ML-r2SCAN+rVV10 gives CrCuAs4RuPbO12 (P-1) (remark: without LO-TO splitting) a highest zone-center phonon of 832 cm-1.
ML-r²SCAN predicts that glassy (SiO2)0.689(GeO2)0.219(Al2O3)0.093 (remark: a learned potential made the glass) has a static dielectric constant of 4.6.
ML-RPBE predicts that a (114)-oriented surface of Mo11 Si4 V3 W2 (No. 71) has an adsorption energy of N by RPBE of -1.6 eV.
ML-r2SCAN+rVV10 gives a (11-1)-oriented surface of Cs5 Hg2 Te5 (No. 12) a surface energy of 0.3 J/m2.